Rough figures, taken from calculations and perturbed at random.

For a system consisting of a GaAs/In₀.₁₈₇₅Al₀.₈₁₂₅P heterostructure on GaAs(001), the approximate HSE06 with spin–orbit coupling VBO (first layer − the second layer) is about 0.96 eV.
Estimated binding energy of the complex (positive means attraction) for Sc_Hf• + Zr_Hf× → (Sc_Hf–Zr_Hf)• for Sc at the Hf position paired with Zr at the Hf position (Sc_Hf–Zr_Hf) in ferroelectric orthorhombic hafnium dioxide (remark: the host may rearrange around Sc_Hf(+1)) (approximate HSE06): about -0.03 eV.
With approximate r2SCAN, the energy of segregation from the germanium interior to the interface for C replacing Ge or Si at the interface between Ge and the Si(110) substrate (0.8×10¹⁴ per cm²) is -0.4 eV.
The approximate r2SCAN (VASP, on a learned potential's structure, cutoff ev: 450, mesh ang: 32, semicore: True) functional places the ΔE_seg per defect for a (101̄4) grain boundary in Ru with interstitial C at site 1 at -1.79 eV.
Question: For F on O's site next to interstitial H in HfO2 (Pca21), what is the binding energy of the complex (positive means attraction) for neutral pair from neutral constituents in approximate HSE06? Answer: 3.0 eV.
Note on La at the Hf position paired with Sc at the Hf position (La_Hf–Sc_Hf) in monoclinic hafnium dioxide: metastable (2-/-) thermodynamic transition level below the conduction band edge with approximate HSE06 is about 4.12 eV.
The approximate HSE06 value of the band offset shift (GaAs − Ge) for C substituting for Ge at the interface between GaAs and the Ge(110) substrate (1.46×10¹⁴ per cm²) is about 0.01 eV.
The approximate r2SCAN (VASP, relaxed) electron Schottky barrier shift ΔφBn for phosphorus substituted for silicon at site 1 (next to 1 Ge and 3 Si) in atomic plane 3 of wide sample 10 of an amorphous Ti₀.₅₀(Si,Ge)0.50 contact on Si₀.₅Ge₀.₅ is -0.2 eV.
Turning to H in an interstitial position paired with H in an interstitial position (Hᵢ–Hᵢ) in zinc(II) oxide, the approximate HSE06 binding energy of the complex (positive means attraction) for Fermi level in the middle of the gap amounts to -0.52 eV.
The approximate HSE06 number for the (-/0) thermodynamic transition level above the valence band edge of Si at the Hf position paired with Zr at the Hf position (Si_Hf–Zr_Hf) in monoclinic hafnium dioxide (P2₁/c, no. 14) is about 4.54 eV.
If approximate r2SCAN with HSE06 band edges is used for Ni₃Sb/AlSb (001) (remark: this method failed its lab check), the resulting n-type barrier height is 0.56 eV.
Note on Mg at the Si position paired with Ti at the Si position (Mg_Si–Ti_Si) in β-silicon nitride: binding energy of the complex (positive means attraction) for neutral pair from neutral constituents with approximate HSE06 is 0.75 eV.
Checked the approximate HSE06 with spin–orbit coupling CBO (second layer − the first layer) for Al0.5Ga0.5Sb/GaSb on InAs(110) and got about -0.4 eV.
For Ta with Cl in solid solution (900 K), approximate r2SCAN gives the ΔE_seg (deepest site) as about -2.91 eV.
Applied to interstitial Ge (Geᵢ) diffusion in tetragonal zirconium orthosilicate (I4₁/amd, no. 141, zircon-type, q = +4) (remark: r2SCAN's barrier changed by +0.51 eV from the smaller supercell to the larger, so it may not be converged in the cell's size), approximate r2SCAN gives the migration barrier Em in the [0 0 1] direction as 0.89 eV.
In the case of a film of I4/mcm CuAl₂ (101) on R3̄m NiCl₂ (0001) (remark: this method failed a lab check: a barrier's change between two metals on one substrate), the n-type barrier height from approximate r2SCAN+rVV10 with HSE06 band edges is about 0.90 eV.
In the approximate r2SCAN description of Cl at the S position paired with H in an interstitial position (Cl_S–Hᵢ) in 2H-tungsten disulphide (P6₃/mmc, no. 194), the binding energy of the complex (positive means attraction) for Cl_S× + Hᵢ′ → (Cl_S–Hᵢ)′ is about 0.7 eV.
[approximate PBE0] The binding energy of the complex (positive means attraction) for Ge_Al• + Zr_Al• → (Ge_Al–Zr_Al)•• for Ge at the Al position paired with Zr at the Al position (Ge_Al–Zr_Al) in alpha-aluminium oxide is about 0.0 eV.
